Machine-learning estimates, not calculations

Task: estimate the estimated HSE06 result for a defect pair of Li at an interstitial site and an Y-for-Cu substitution in cuprite copper(I) oxide.
Answer: binding energy E_b (positive if bound) for Y_Cu× + Li_i• → (Y_Cu–Li_i)• 0.26 eV

Q: What does surrogate HSE06 give for B on Hf's site next to interstitial N in monoclinic HfO2 (space group P21/c)?
A: The binding energy E_b (positive if bound) for B_Hf′ + N_i•• → (B_Hf–N_i)• is 2.75 eV.

Q: What does estimated HSE06 give for a defect pair of C at an interstitial site and a P-for-Si substitution in zinc blende GeSi (space group F-43m, cubic) (an ordered alloy)?
A: The binding energy E_b (positive if bound) for P_Si• + C_i× → (P_Si–C_i)• is 0.38 eV.

Q: What does ML-predicted HSE06 give for Lu on In's site next to Mg on Ga's site in InGaZnO4 (space group P2/m) (an ordered alloy)?
A: The binding energy E_b (positive if bound) for neutral pair from neutral constituents is 0.08 eV.

Task: estimate the ML-predicted HSE06 result for a defect pair of Cl at an interstitial site and a Ge-for-Al substitution in theta-aluminum oxide.
Answer: binding energy E_b (positive if bound) for n-type limit, E_F = E_c 0.26 eV

Task: estimate the estimated HSE06 result for a defect pair of a Zr-for-In substitution and a W-for-In substitution in zinc blende indium(III) phosphide (space group F-43m, cubic).
Answer: binding energy E_b (positive if bound) for neutral pair from neutral constituents 0.12 eV

Task: estimate the ML-predicted HSE06 result for Na on Hf's site next to Sb on Hf's site in HfZrO4 (space group Pc) (an ordered alloy).
Answer: binding energy E_b (positive if bound) for Na_Hf′′′ + Sb_Hf• → (Na_Hf–Sb_Hf)′′ 0.69 eV

Task: estimate the surrogate HSE06 result for N on O's site next to Se on O's site in beta-Ga2O3 (space group C2/m).
Answer: binding energy E_b (positive if bound) for N_O•• + Se_O•• → (N_O–Se_O)•••• 0.12 eV

Task: estimate the ML-predicted HSE06 result for C on S's site next to interstitial Ni in 2H-MoS2 (space group P63/mmc).
Answer: binding energy E_b (positive if bound) for C_S′ + Ni_i• → (C_S–Ni_i)× 1.3 eV

Q: What does ML-estimated HSE06 give for P on O's site next to interstitial H in cubic Y2O3 (space group Ia-3)?
A: The binding energy E_b (positive if bound) for P_O••• + H_i• → (P_O–H_i)•••• is 0.06 eV.

Task: estimate the ML-HSE06 result for Ba on B's site next to a vacancy of As in cubic BAs (space group F-43m).
Answer: binding energy E_b (positive if bound) for Ba_B× + V_As× → (Ba_B–V_As)× 3.73 eV

Task: estimate the ML-predicted HSE06 result for Na on Ti's site next to W on Ti's site in tetragonal SrTiO3 (space group I4/mcm).
Answer: binding energy E_b (positive if bound) for neutral pair from neutral constituents 4.82 eV

Task: estimate the ML-predicted HSE06 result for a defect pair of Mn at an interstitial site and Co at an interstitial site in zinc blende gallium(III) arsenide.
Answer: binding energy E_b (positive if bound) for Co_i• + Mn_i• → (Co_i–Mn_i)•• -0.01 eV

Task: estimate the ML-predicted HSE06 result for a defect pair of an In-for-Zn substitution and a Br-for-Se substitution in zinc blende ZnSe.
Answer: binding energy E_b (positive if bound) for Br_Se• + In_Zn• → (Br_Se–In_Zn)•• -0.45 eV

Q: What does ML-predicted HSE06 give for a defect pair of a F-for-O substitution and an As-for-Al substitution in rhombohedral LAO (space group R-3c, rhombohedral)?
A: The binding energy E_b (positive if bound) for As_Al′′ + F_O• → (As_Al–F_O)′ is 0.78 eV.

Task: estimate the ML-estimated HSE06 result for Sr on Al's site next to a vacancy of Al in zinc-blende AlAs (space group F-43m).
Answer: binding energy E_b (positive if bound) for neutral pair from neutral constituents 1.33 eV

Q: What does estimated HSE06 give for F on Se's site next to Ti on W's site in 2H-WSe2 (space group P63/mmc)?
A: The binding energy E_b (positive if bound) for p-type limit, E_F = E_v is 1.08 eV.

Q: What does ML-predicted HSE06 give for a defect pair of a Nb-for-Sn substitution and a Ca-for-Sn substitution in rutile stannic oxide (space group P42/mnm, tetragonal)?
A: The binding energy E_b (positive if bound) for E_F = E_v + E_g/2 is 1.37 eV.

Task: estimate the ML-HSE06 result for a defect pair of vanadium at an interstitial site and a N-for-O substitution in ceria (cerium dioxide).
Answer: binding energy E_b (positive if bound) for N_O′ + vanadium_i••• → (N_O–vanadium_i)•• 1.38 eV

Task: estimate the ML-predicted HSE06 result for Zn on Ge's site next to interstitial O in diamond-cubic Ge (space group Fd-3m).
Answer: binding energy E_b (positive if bound) for neutral pair from neutral constituents 0.21 eV

Q: What does estimated HSE06 give for Sr on Sn's site next to interstitial Li in α-SnO (space group P4/nmm)?
A: The binding energy E_b (positive if bound) for p-type limit, E_F = E_v is 0.07 eV.

Task: estimate the surrogate HSE06 result for a defect pair of a Mg substitutional and an Ag substitutional in cubic diamond (carbon).
Answer: binding energy E_b (positive if bound) for neutral pair from neutral constituents 7.91 eV

Task: estimate the ML-predicted HSE06 result for Na on Si's site next to Zr on Si's site in α-quartz SiO2 (space group P3221).
Answer: binding energy E_b (positive if bound) for n-type limit, E_F = E_c -0.03 eV

Task: estimate the estimated HSE06 result for a defect pair of vanadium at an interstitial site and Li at an interstitial site in zinc blende ZnTe.
Answer: binding energy E_b (positive if bound) for neutral pair from neutral constituents 0.7 eV

Task: estimate the ML-HSE06 result for a defect pair of an O monovacancy and an Ag-for-Zn substitution in wurtzite zinc(II) oxide (space group P63mc, hexagonal).
Answer: binding energy E_b (positive if bound) for E_F = E_v + E_g/2 1.71 eV

Q: What does ML-predicted HSE06 give for a defect pair of a S-for-N substitution and a S-for-N substitution in beta-silicon nitride?
A: The binding energy E_b (positive if bound) for S_N′ + S_N• → (S_N–S_N)× is 1.17 eV.

Task: estimate the surrogate HSE06 result for a defect pair of a Sc-for-In substitution and a Mo-for-In substitution in c-indium(III) oxide.
Answer: binding energy E_b (positive if bound) for Mo_In••• + Sc_In× → (Mo_In–Sc_In)••• 0.15 eV

Q: What does estimated HSE06 give for Si on Sc's site next to interstitial Cu in cubic Sc2O3 (space group Ia-3)?
A: The binding energy E_b (positive if bound) for neutral pair from neutral constituents is 2.19 eV.

Q: What does ML-estimated HSE06 give for a defect pair of a Re-for-Zn substitution and a Be-for-Zn substitution in zinc blende ZnS (space group F-43m, cubic)?
A: The binding energy E_b (positive if bound) for neutral pair from neutral constituents is 0.15 eV.

Task: estimate the ML-predicted HSE06 result for a defect pair of a Nb-for-Zr substitution and a B-for-Zr substitution in m-zirconium dioxide.
Answer: binding energy E_b (positive if bound) for B_Zr•• + Nb_Zr• → (B_Zr–Nb_Zr)••• 0.02 eV

Q: What does surrogate HSE06 give for a defect pair of N at an interstitial site and an O-for-C substitution in 3C-silicon carbide (space group F-43m, cubic)?
A: The binding energy E_b (positive if bound) for p-type limit, E_F = E_v is -0.17 eV.

Task: estimate the surrogate HSE06 result for a defect pair of a Be-for-Zr substitution and an As-for-Zr substitution in zircon (ZrSiO4).
Answer: binding energy E_b (positive if bound) for As_Zr• + Be_Zr• → (As_Zr–Be_Zr)•• 0.28 eV